Answer: the room-temperature ML-estimated second-order elastic constant C12 of SN2 is 2.30 GPa.

Answer: the room-temperature ML-estimated band-gap energy of Cd0.24Hg0.76In2S4 is 2.10 eV.

Answer: the room-temperature ML-estimated highest zone-centre phonon frequency of ZnGeO3 is 22 THz.

Answer: the room-temperature ML-estimated energy of formation of Hg5Ni2 is 0.04 eV per atom.

Answer: the room-temperature ML-estimated energy of formation of Sb3Ba is -0.54 eV per atom.

Answer: the room-temperature ML-estimated band-gap energy of Zn0.1O0.7Ga0.3P0.9 is 0.46 eV.

Answer: the room-temperature ML-estimated lattice thermal conductivity of Tm2Mn3Cu9As7 is 0.86 W/(m K).

Answer: the room-temperature ML-estimated modulus of elasticity of FeAl(ScO3)2 is 246 GPa.

Answer: the room-temperature ML-estimated band-gap energy of Al4CdP4S (#160) is 3.03 eV.

Answer: the room-temperature ML-estimated static dielectric constant of NbO2Cl is 14.

Answer: the room-temperature ML-estimated highest zone-centre phonon frequency of Cd2Cu2Sb2Se6S is 7.3 THz.

Answer: the room-temperature ML-estimated bulk modulus of Cs1.04Rb0.96MnS2 is 23.0 GPa.